crystal & symmetry & method & average electron effective mass [mₑ] \\
\hline
Te$_{2}$I$_{5}$F & Amm2 & ML-r2SCAN+rVV10 & 0.4 \\
Li$_{3}$AlO$_{3}$ & R-3 & ML-r²SCAN & 0.6 \\
LuMoO$_{4}$F & P2$_{1}$/c & ML-r²SCAN & 4 \\
meyerhofferite (CaB$_{3}$O$_{3}$(OH)$_{5}$·H$_{2}$O) & - & ML-r2SCAN+rVV10 & 0.6 \\
CsAg3Si2O6 & C2/m & ML-r2SCAN+U & 0.6 \\
BaSn$_{7}$S$_{8}$ & R3 & ML-r2SCAN+rVV10 & 0.7 \\
TaNaO$_{5}$ & C2/c & ML-r2SCAN+U & 2.3 \\
Al$_{2}$Ge$_{7}$C$_{7}$N$_{2}$ & Pmn2$_{1}$ & ML-HSE06 with spin-orbit coupling where it matters, over all directions & 0.3 \\
Bi$_{3}$GaSn$_{2}$Te$_{8}$ & C2/m & ML-HSE06+SOC & 0.21 \\
KSr$_{4}$AlGa$_{2}$O$_{10}$ & Pnma & ML-r2SCAN+U & 1.6 \\
Li$_{2}$In$_{3}$SbO$_{8}$ & R-3m & ML-r²SCAN & 0.3 \\
Al$_{6}$GaPO$_{13}$ & Cmc2$_{1}$ & ML-r2SCAN, without spin-orbit coupling, over all directions & 0.5 \\
Ge$_{23}$H$_{16}$ & P-1 & ML-r2SCAN+rVV10 & 0.4 \\
LiMnAs$_{2}$O$_{7}$ & C2 & ML-r2SCAN+U & 1.7 \\
RbLaPtO3 & C2/m & ML-r²SCAN & 0.5 \\
CaCd3F8 & Pm-3m & ML-r²SCAN & 0.5 \\
BaSbSe$_{2}$F & P2$_{1}$ & ML-r2SCAN+rVV10 & 0.4 \\
RbScW2O8 & P-3m1 & ML-r²SCAN & 1.5 \\
C$_{16}$H$_{20}$O$_{2}$P$_{2}$ & P2$_{1}$/c & ML-r2SCAN+rVV10 & 4 \\
Hg$_{3}$SeTe$_{2}$ & Cc & ML-HSE06+SOC & 0.05 \\
BaMg(CN$_{2}$)$_{2}$ & Pbca & ML-r²SCAN & 1.2 \\
Tl$_{2}$BeCl$_{4}$ & Pnma & ML-r2SCAN+rVV10 & 0.8 \\
CrBiH$_{2}$Cl$_{8}$ & C2/m & ML-r2SCAN+rVV10 & 9 \\
C18H18ClN3O4 & P1 & ML-r2SCAN+rVV10 & 9 \\